Learned estimates of DFT results for known or invented materials (not calculations)

formula & symmetry & case & method & remark & ionization potential [eV] \\
\hline
(001)-oriented C₁₄H₁₈N₄Se₂ surface & P-1 & from the bulk band edges & ML-HSE06 & - & 5.4 \\
(112)-oriented Li₄AlNbO₆ surface & Pnma & from the bulk band edges & ML-r2SCAN & - & 6.6 \\
Sr2MgGe2OSe6 & P-421m & (201) surface, from the bulk band edges & ML-r2SCAN & - & 6.1 \\
(010)-oriented CuNiCo₄O₈ surface & C2/m & from the bulk band edges & ML-r2SCAN+U & - & 5.7 \\
(14-50)-oriented La₃YO₆ surface & R-3 & from the bulk band edges & ML-HSE06 & - & 5.2 \\
Ho2HMnO6 & R-3 & (11-20) surface, from the bulk band edges & ML-HSE06 & 4f levels left out & 7.2 \\
(210)-oriented NiCo₂F₆ surface & P4₂/mnm & from the bulk band edges & ML-r2SCAN+U & - & 7.4 \\
(10-11)-oriented Cs₂RuF₆ surface & P-3m1 & from the bulk band edges & ML-HSE06 & - & 6.5 \\
(11-20)-oriented Mg₄TeSe₃ surface & R3m & from the bulk band edges & ML-r2SCAN+rVV10 & - & 5.6 \\
(010)-oriented Rb₂LiNbTeS₃ surface & Cmmm & from the bulk band edges & ML-HSE06 & - & 4.8 \\
(001)-oriented Cd(NO₃)₂·2H₂O surface & P2₁/c & from the bulk band edges & ML-HSE06 & - & 9.1 \\
(10-11)-oriented SrLiInRe₂O₁₀ surface & R3 & from the bulk band edges & ML-r2SCAN & - & 7.6 \\